crystal  symmetry  case  theory  result
monoclinic Au15 Co2 Pd22 V1  Pc, #7  -  ML-r²SCAN  magnetisation 0.111 T
monoclinic H4 N2 Sr1  P21/c, #14  evaluated at temperature T = 300 K  ML-r²SCAN  lattice thermal diffusivity 1.02 mm²/s
tetragonal Ca1 Pt3 Si1  P4mm, #99  -  ML-r²SCAN  states at Fermi level 0.211 per eV per atom
trigonal Hf2 Pd3 Pu8 Sc4 Sr1  P-3m1, #164  -  ML-r²SCAN  permittivity at 633 nm (ε1) -4.3